# A fitted model's guesses for possibly hypothetical materials (not simulated directly)

ML-r2SCAN meta-GGA run on (0 1 1)-oriented Fe₅Co₆Ge surface (space group Immm, #71) finished: E_vac − EF = 4.32 eV